{"compound": "Pa(WO4)2Cl", "space_group": "P-3m1", "method": "ML-r2SCAN + SOC", "conduction-band spin splitting [meV]": 0.0}